# Properties predicted by machine learning for known or invented materials (not calculations)

[ML-r²SCAN] La8Hf9Mg20Mn3 (Cmc21): plasma frequency = 1.49 eV
[ML-r²SCAN] MgRh6Sb4 (P-6m2), (10-10) surface: work function = 4.41 eV
[ML-r²SCAN] crystalline Hf3MoN4 on amorphous Al2O3 with 7 O/nm² between them (remark: a learned potential made the glass; this method failed a lab check): effective work function = 5.06 eV
[ML-r²SCAN] Y2Ni16Ga (R3m): plasma frequency = 2.87 eV
[ML-r2SCAN+rVV10 with HSE06 band edges] film of BaMg₂As₂(101̄1) [P3̄m1] on MoTe₂(0001) [P6₃/mmc]: valence offset (film less substrate) = 0.78 eV
[ML-r2SCAN+D3] amorphous Sb9S91 (remark: a learned potential made the glass): formation energy = 0.02 eV/atom
[ML-r2SCAN+rVV10 with HSE06 band edges] film of PdSe(110) [P4₂/mbc] on RbTbS₂(101̄4) [R3̄m] (remark: 4f levels left out): valence offset (film less substrate) = 0.23 eV
[ML-r²SCAN] Rh₂₁W₂B₆ (Fm3̄m), paired Rh-on-W and W-on-Rh antisites, charge: 0: energy to exchange two nearby atoms = 0.85 eV
[ML-r²SCAN] La₆Mg₂₃ (Fm3̄m), paired La-on-Mg and Mg-on-La antisites, charge: 0: energy to exchange two nearby atoms = 1.37 eV
[ML-DD-RSH-CAM] YBiO₂Se (P2₁/m), Y on the Bi site (remark: further charges may be stable): transition level above valence band (+1/0) = 0.26 eV
[ML-r²SCAN] crystalline MoZn on amorphous HfO2 with 2 O/nm² between them (remark: a learned potential made the glass): unrelaxed work of separation = 2.40 J/m²
[ML-r²SCAN] Hg₄Al₆O₁₃ (I4̄3m): predicted band gap = 1.74 eV